Within an ML model of a learned potential, a-Ta0.43Si0.42Mg0.15O1.03N0.69 is found to have a density (d) of 5.42 g/cc.